Approximate values from a learned model (not simulated directly)

* Sn(100) in contact with ThO<sub>2</sub>(110): ML-r²SCAN+rVV10 with HSE06 band edges electron barrier 2.66 eV
* Sr(111) on BaO(110) (rock salt structure): ML-r²SCAN+rVV10 with HSE06 band edges electron barrier -0.09 eV
* Zn(0001) in contact with La-terminated La<sub>2</sub>SiO<sub>5</sub>(010): ML-r²SCAN+rVV10 with HSE06 band edges electron barrier 2.29 eV
* Pd(001) on LaGaO3(100) (orthorhombic perovskite structure): ML-r²SCAN+rVV10 with HSE06 band edges electron barrier 2.60 eV